* sodium cadmium chloride Na$_{2}$Cd$_{3}$Cl$_{8}$ (space group C2/m, No. 12): ML-r2SCAN+rVV10 effective hole mass 3.9 mₑ
* intermetallic Cu$_{3}$Mo (space group Pmmn, No. 59), neutral vacant Cu site (Va$_\text{Cu}$), Cu-rich: ML-r²SCAN formation energy E$_{f}$ 1.24 eV
* sodium thallium indium selenide NaTl$_{4}$In$_{5}$Se$_{10}$ (space group R$\bar{3}$m, No. 166), (10$\bar{1}$7) surface, from the bulk band edges: ML-HSE06 VBM depth below vacuum 4.95 eV
* amorphous Si47B35Al18 oxynitride with 45% N: ML-r²SCAN (remark: a learned potential made the glass) static relative permittivity ε$_{r}$ 5.92